Approximate values: calculated results with some random noise added.

Our approximate r2SCAN estimate of the charge-state transition level (0/+1) referenced to the VBM for Cl incorporated on the S sublattice neighboring W incorporated on the Mo sublattice (Cl(S)–W(Mo)) in 2H-molybdenum disulphide is 0.93 eV.
For a system consisting of a Pt substitutional neighboring a Se substitutional (Pt(Si)–Se(Si)) in silicon (Si), the approximate r2SCAN charge-state transition level (0/+1) referenced to the VBM is 0.0 eV.
Entry for Si incorporated on the Ga sublattice neighboring the Ga vacancy (Si(Ga)–V(Ga)) in IGZO (InGaZnO4) (No. 10, alloy in an ordered configuration) (remark: the host may rearrange around Si_Ga–v_Ga(+1); Si_Ga–v_Ga can rearrange into a lower defect): approximate HSE06 charge-state transition level (−2/+1) referenced to the VBM = about 1.48 eV.
Approximate HSE06 predicts the charge-state transition level (−2/0) referenced to the VBM for C incorporated on the Si sublattice (C(Si)) in alpha-quartz silica (No. 154) (remark: some electrons of C_Si(-2) may be the host's own; the host may rearrange around C_Si(-2)) to be 7.57 eV.
For the charge-state transition level (−2/−1) referenced to the VBM for Cl incorporated on the O sublattice neighboring Cl incorporated on the O sublattice (Cl(O)–Cl(O)) in cuprite (copper(I) oxide), the approximate r2SCAN value is 0.76 eV.
